Estimates from a network trained on simulations

Task: estimate the ML-DFT-r2SCAN result for TiNAs(112) (Pnma).
Answer: workfunction 4.59 eV

Task: estimate the ML model of a dielectric-dependent hybrid + spin-orbit coupling result for the CaSnO₃/BaZrₓTi₁₋ₓO₃ (x = 0.25) heterojunction on a (001) LaAl₀.₇₅Sc₀.₂₅O₃ substrate (remark: this method failed a lab check).
Answer: conduction band offset Ec(BaZr₀.₂₅Ti₀.₇₅O₃) − Ec(CaSnO₃) -1.00 eV

Task: estimate the ML-r²SCAN+rVV10 with HSE06 band edges result for F4̄3m VFeSb (110) covered by P4₂/mnm FeF₂ (001).
Answer: valence band offset Ev(FeF₂) − Ev(VFeSb) -1.08 eV

Q: What does ML-r²SCAN+rVV10 with HSE06 band edges give for Pnma GdScO₃ (001) covered by F4̄3m ZnS (110), coincidence cell 2 (remark: 4f levels left out)?
A: The valence band offset Ev(ZnS) − Ev(GdScO₃) is 1.02 eV.

Task: estimate the ML-r²SCAN+rVV10 result for La₄IrS₃(102) (I4/mmm).
Answer: specific surface energy 0.90 J m-2

Q: What does ML-r²SCAN+D4 give for CoFe₄Te₄ (I4)?
A: The ΔHf is -0.01 eV atom⁻¹.

Task: estimate the ML-r²SCAN with HSE06 band edges result for the point defect V_O in LiAl₃ON₃H (Pmn2₁) (under the most favorable growth conditions for the defect) (remark: further charges may be stable).
Answer: defect formation energy with EF halfway between the VBM and CBM 2.03 eV

Q: What does ML-r²SCAN+rVV10 with HSE06 band edges give for Fm3̄m CaS (100) covered by Fm3̄m LiF (100)?
A: The valence band offset Ev(LiF) − Ev(CaS) is -4.78 eV.

Task: estimate the ML-DFT-r2SCAN result for BaCdAg2Te2F2 (P4mm).
Answer: bulk modulus 48.0 GPa

Task: estimate the ML-DFT-r2SCAN result for the (2-1-12) surface of CaAlIO6 (P312).
Answer: specific surface energy 1.20 J m-2

Task: estimate the ML-G0W0 with spin-orbit coupling result for CsAgTe₃ (C2/c).
Answer: estimated band gap Eg 0.96 eV

Q: What does ML-r²SCAN+rVV10 give for amorphous Ta61La30Ga9 oxide (remark: a learned potential made the glass)?
A: The gravimetric density is 7.24 g/cm3.